Estimated by a model fitted to DFT

Formula & Symmetry & Case & Functional & Remark & Result \\
\hline
theta-Al2O3 & C2/m & interstitial Li and C substituting for O on neighbouring sites & ML-HSE06 & shallow levels aren't counted & 0/-1 ionization level above the VBM 4.17 eV \\
α-quartz SiO2 & - & Li_Si-K_i pair & surrogate HSE06 & shallow levels aren't counted & transition level above valence band (-1/-2) 3.94 eV \\
monoclinic ZrO2 & - & Y_Zr-N_i pair & ML-predicted HSE06 & shallow levels aren't counted & +1/0 thermodynamic level (from VBM) 2.19 eV \\
wurtzite AlN & - & nearest-neighbour pair of As on the Al sublattice and a single Sc atom replacing Al & ML-HSE06 & shallow levels aren't counted & thermodynamic charge transition level (0/-2) from the valence band 4.86 eV \\
monoclinic HfO2 & - & S at a site normally held by O and the C_Hf substitutional defect on neighbouring sites & estimated HSE06 & shallow levels aren't counted & (+8/+6) level measured from the valence band maximum 0.3 eV \\
wurtzite GaN & - & silicon in place of one gallium atom next to a chromium atom at an interstitial site & ML-predicted HSE06 & shallow levels aren't counted & +3/+2 level, VBM-referenced 1.09 eV \\